Machine-learning estimates, not calculations

alpha-SnO, S on O's site next to a vacancy of Sn by ML-predicted HSE06 -> binding energy (positive if they attract) (S_O(0) + v_Sn(-2) + h⁺ → S_O–v_Sn(-1)) 1.12 eV
alpha-quartz SiO2, Cd at a site normally held by Si paired with the Sc_Si substitutional defect at nearest-neighbour distance by estimated HSE06 -> charge-conserving binding energy for Cd_Si(-2) + Sc_Si(-1) → Cd_Si–Sc_Si(-3) -1.84 eV
HfZrO4 (Pc), Li_Hf substitution beside In substituting for Zr, an ordered alloy by ML-estimated HSE06 -> fixed-charge binding energy for In_Zr(-1) + Li_Hf(-3) → In_Zr–Li_Hf(-4) -0.31 eV
monoclinic HfO2 (P21/c), nearest-neighbour pair of a single Sr atom replacing Hf and the Na interstitial by surrogate HSE06 -> binding energy associated with Sr_Hf(0) + Na_i(+1) → Sr_Hf–Na_i(+1) 0.34 eV
beta-Si3N4 (P63/m), P on N's site next to Ti on Si's site by ML-HSE06 -> binding energy in the neutral charge state 0.15 eV
monoclinic ZrO2 (P21/c), In on Zr's site next to Mg on Zr's site by estimated HSE06 -> binding energy of the complex formed via In_Zr(-1) + Mg_Zr(0) → In_Zr–Mg_Zr(-1) 0.47 eV
wurtzite ZnO, Cd on Zn's site next to Si on O's site by ML-predicted HSE06 -> stabilization energy of the pair in Cd_Zn(0) + Si_O(+2) → Cd_Zn–Si_O(+2) 0.63 eV
2H-AlN, Fe on Al's site next to Hf on Al's site by ML-predicted HSE06 -> binding energy at E_F = mid-gap 0.27 eV